Estimates, from a fitted model

Using K$_{2}$GdAgPbO$_{5}$? Its ML-estimated highest phonon frequency is 17.8 THz.